Surrogate-model predictions

We ran ML-estimated r2SCAN on mobile interstitial Ti with charge +1 in rock-salt MgO and found that its migration barrier is 0.97 eV.

When Ba_Nb–V_Nb pair in Nb [Im-3m] (bcc) is calculated with estimated r2SCAN, the migration barrier is 1.53 eV.

We ran ML-r2SCAN on the +1 state of S_O + V_O complex in hafnon, HfSiO4 and found that its migration barrier is 3.36 eV.

When the C interstitial with charge +4 in bixbyite In2O3 is calculated with ML-predicted r2SCAN, the migration barrier is 1.77 eV.

We ran ML-predicted r2SCAN on Cr migration by the interstitial mechanism in BN [P63/mmc] (hexagonal, charge +2) and found that its migration barrier is 0.54 eV.

We ran ML-estimated r2SCAN on the -1 state of As in interstitial configuration in TiO2 [I41/amd] (anatase) and found that its long-range migration barrier is 1.16 eV.

We ran surrogate r2SCAN on interstitially diffusing Si carrying total charge 0 in zinc-blende AlAs and found that its migration barrier is 0.9 eV.

When interstitial Co atoms in charge state +3 in Si2N2O [Cmc21] (orthorhombic) is calculated with ML-predicted r2SCAN, the migration barrier is 0.68 eV.

When the Sn interstitial in the 0 charge state in ZrO2 [P42/nmc] (tetragonal) is calculated with surrogate HSE06, the hopping barrier for long-range diffusion is 1.46 eV.

We ran ML-estimated r2SCAN on diffusing Ta interstitials in the +5 charge state in Cu2O (cuprite) and found that its kinetic barrier to long-range diffusion is 1.36 eV.

We ran surrogate r2SCAN on Mn hopping via vacancies in SiC [P63mc] (4H, on Si's site, paired with a vacancy of Si, charge +3) and found that its migration enthalpy is 5.24 eV.

We ran ML-predicted r2SCAN on vacancy-mediated Cl_As (V_As partner), q = +3 in GaAs (zinc-blende) and found that its kinetic barrier to long-range diffusion is 2.33 eV.

When Re migration by the vacancy mechanism in W [Im-3m] (bcc, on W's site, paired with a vacancy of W) is calculated with estimated r2SCAN, the long-range migration barrier is 2.07 eV.

We ran estimated r2SCAN on S_i with charge -2 in Sc2O3 (bixbyite) and found that its migration energy is 1.87 eV.

We ran surrogate r2SCAN on Si on the Ga site paired with a Ga vacancy [+2] in GaSb [F-43m] (zinc-blende) and found that its hopping barrier for long-range diffusion is 1.88 eV.

We ran surrogate r2SCAN on Ge_i in the +2 charge state in GaP [F-43m] (zinc-blende) and found that its migration enthalpy is 1.27 eV.

We ran ML-predicted r2SCAN on the +4 state of the Hf interstitial in Si3N4 (β-phase) and found that its migration barrier is 0.74 eV.

When the +4 state of the Mn interstitial in polar orthorhombic HfO2 is calculated with estimated HSE06, the migration barrier is 2.7 eV.

When vacancy-mediated Re_Al (V_Al partner), q = +1 in wurtzite AlN is calculated with ML-estimated r2SCAN, the migration enthalpy is 3.24 eV.

We ran surrogate r2SCAN on Mn_int carrying total charge +2 in ZnTe [F-43m] (zinc-blende) and found that its migration energy is 0.59 eV.

We ran surrogate HSE06 on the 0 state of Te_Se with a neighbouring V_Se in ZnSe [F-43m] (zinc-blende) and found that its kinetic barrier to long-range diffusion is 2.5 eV.

When interstitial Ga diffusion in WSe2 [P63/mmc] (bulk 2H, charge -1) is calculated with ML-predicted r2SCAN, the hopping barrier for long-range diffusion is 1.32 eV.

When Ni atom at an interstitial site in the +1 charge state in ZrSiO4 [I41/amd] (zircon-type) is calculated with ML-estimated r2SCAN, the migration enthalpy is 0.32 eV.

We ran ML-r2SCAN on P on the O site paired with a O vacancy carrying total charge -1 in Y2O3 [Ia-3] (bixbyite) and found that its diffusion barrier is 2.93 eV.

We ran estimated r2SCAN on Sb in interstitial configuration, q = +5 in CaF2 [Fm-3m] (fluorite-type) and found that its migration barrier is 2.99 eV.

When Fe interstitial carrying total charge +2 in Y3Al5O12 [Ia-3d] (garnet) is calculated with ML-r2SCAN, the rate-limiting migration barrier is 0.78 eV.

When Au in interstitial configuration, q = -1 in InGaAs2 [P-4m2] (ordered zinc-blende) is calculated with estimated r2SCAN, the migration barrier is 0.56 eV.

When Sn_int carrying total charge +4 in YF3 [Pnma] (orthorhombic) is calculated with estimated HSE06, the energy barrier for diffusion (excluding formation) is 2.14 eV.

When vacancy-assisted La on Ga sites (with V_Ga) with charge -3 in Ga2O3 (β-phase) is calculated with surrogate r2SCAN, the hopping barrier for long-range diffusion is 2.34 eV.

We ran estimated HSE06 on the Ru interstitial in the +1 charge state in germanium and found that its hopping barrier for long-range diffusion is 0.66 eV.

When mobile interstitial Pt carrying total charge +2 in rhombohedral LaAlO3 is calculated with estimated HSE06, the activation energy for migration is 2.25 eV.

We ran estimated r2SCAN on Ba interstitial carrying total charge +2 in SiO2 [P3221] (α-quartz) and found that its long-range migration barrier is 0.46 eV.